Estimates, from a fitted model

For each compound: ML-estimated electrical resistivity [microhm-centimetres]; ML-estimated highest phonon frequency [wavenumbers]; ML-estimated compression modulus [GPa]; ML-estimated room-temperature thermal conductivity [W/(m K)]; ML-estimated elastic modulus E [GPa]
Rh3Se4: 180 270 104 2.31 120
SmAl4Ge2Te: 64 350 64 13.9 80
NaInGe: 330 210 34.1 1.77 42
TiSnAs: 68 280 95 13.8 150
Ti7Ge: 110 310 114 8.2 150
CaSb3: 90 180 37.8 9.7 52
Mn3P4: 260 450 101 6.2 210
EuGaPd: 35 200 74 22.4 70
Pd3Te4: 43 190 71 19.1 69
Ti4Re2O: 110 510 240 7.3 260
NbGeAs: 310 300 153 7.7 210
SiBi2: 80 310 38.7 11.4 38
NdZr0.7Pd1.3Ge2: 78 260 107 11.9 120
Al2As2Tb: 59 380 73 14.8 100
Ce2Sn5Pt3: 80 200 105 5.8 110
CsB2: 90 1300 35.9 12.7 59
Zn0.04Fe0.96: 18 310 158 51 200
Mo1.96Ir0.04Ni3Si5: 80 460 197 14.1 260
In2Co3: 130 270 118 8.7 140
BaCo2Ga9: 26 280 76 30.0 110
Si0.25Ge0.75Nb4Se8: 320 380 76 1.22 100
LaGa0.56Si1.44: 55 400 80 14.2 120
TmSb2: 69 170 64 12.3 80
Gd2Al17: 32 360 77 25.8 110